Throughout this document, values are a machine-learned model's estimates of what the named functional would produce, not calculations or measurements. Some random noise has been added.

Note that the surrogate DFT (r2SCAN) relaxed adhesion energy (work per area to split the interface, minimized over which surface keeps the impurity) for tetragonal zirconia-structured HfO2(001) covered first with an amount of F equivalent to 2/3 ML and then with Rh(001) (remark: not checked against measurements) is 1.14 J/m^2.
According to surrogate DFT (r2SCAN), the relaxed interfacial work of separation for the Sr(001)/Zr-terminated ZrB2(0001) interface after the addition of 8.7 atoms of Cl per square nanometre (remark: not checked against measurements) equals 0.5 J/m^2.
Within the surrogate r²SCAN+rVV10 approximation, the separation energy per unit area (after relaxation, impurity kept on the side that minimizes the energy) for an interface holding S impurities at 6.9e14 cm⁻² between Cu(001) and baddeleyite-structured HfO2(-111) (remark: this method failed a lab check: a work of adhesion's change between two substrates) takes the value about 0.5 J/m^2.
Within the surrogate DFT (r2SCAN) approximation, the relaxed work of separation (cost per unit area of detaching the film, with the impurity on the more favourable face) for the CuAu(101)/WSi2(101) interface with Al at a dose of 1.0e15 cm^-2 (remark: not checked against measurements) takes the value 2.9 J/m^2.
Method: surrogate r²SCAN+rVV10; property: relaxed interfacial work of separation; structure: Al(111) in contact with ε-TaN-structured TaN(11-20) across an interface containing a sheet density of 5.4e14 F atoms per cm² (remark: this method has passed no lab check, and failed one on pairs that react); value: 1.6 J/m^2.
Note on the Nb(110)/NbB(111) boundary decorated with 12.1 atoms/nm² of Cr (remark: not checked against measurements): film-substrate work of separation (including relaxation, with the impurity remaining on the surface where it is more stable) with surrogate DFT (r2SCAN) is about 4.12 J/m^2.
Our surrogate DFT (r2SCAN) estimate of the relaxed film-substrate work of separation for the CuPd(110)/YF3(001) boundary decorated with H at an areal density of 9.2 nm^-2 (remark: not checked against measurements) is 0.4 J/m^2.
Surrogate r²SCAN+rVV10 predicts the work of separation for the interface between Mg(0001) and Ti-terminated Ti2AlN(0001) containing an amount of B equivalent to 2/3 ML (remark: this method has passed no lab check, and failed one on pairs that react) to be 2.48 J/m^2.
Modelling B-terminated NbB2(0001) coated with Os(0001), with Al at 0.22 monolayer coverage at the boundary (remark: not checked against measurements) with surrogate DFT (r2SCAN), one finds that the separation energy per unit area (after relaxation, impurity kept on the side that minimizes the energy) is 1.6 J/m^2.
What does surrogate DFT (r2SCAN) give for the relaxed separation energy per unit area of the NiAl(110)/WB(112) stack with Cl impurities at 9.5e14 cm⁻² between the layers (remark: not checked against measurements)? 0.3 J/m^2.
The surrogate DFT (r2SCAN) result for the relaxed work of separation of Cu(001) in contact with Sb2O3(100) across an interface containing 0.62 ML of B (remark: not checked against measurements) is 0.5 J/m^2.
Q: What is the surrogate DFT (r2SCAN) relaxed adhesion energy (work per area to split the interface, minimized over which surface keeps the impurity) for the Ag(111)/Nb2O5(111) interface after the addition of B at an areal density of 7.9 nm^-2 (remark: not checked against measurements)? A: 0.7 J/m^2.
The surrogate DFT (r2SCAN) data give the impurity-modified work of separation for an overlayer of Ni(111) on Ta-terminated ε-TaN-structured TaN(0001) with 2.9 atoms of Cl per square nanometre at the buried interface (remark: not checked against measurements) as about 2.82 J/m^2.
Our surrogate r²SCAN+rVV10 estimate of the relaxed work of adhesion for the Zn(0001)-on-V-terminated V3Si(111) interface carrying 0.43 ML of O (remark: this method has passed no lab check, and failed one on pairs that react) is 1.0 J/m^2.
With exchange and correlation described by surrogate DFT (r2SCAN), the interfacial work of separation for Pd2Si(11-21) covered first with a sheet density of 6.6e14 N atoms per cm² and then with Ag(001) (remark: not checked against measurements) is 0.9 J/m^2.
Note that the surrogate r²SCAN+rVV10 work of separation for a film of Co(0001) on PdCoO2(01-12) with C at 1/4 monolayer coverage at the interface (remark: this method has passed no lab check, and failed one on pairs that react) is 2.25 J/m^2.
For a film of Bi(0001) on YOF(0001) with Cl at a coverage of 0.57 ML at the interface (remark: this method failed a lab check: a work of adhesion's change between two substrates), surrogate r²SCAN+rVV10 gives the relaxed work of separation (cost per unit area of detaching the film, with the impurity on the more favourable face) as 0.3 J/m^2.
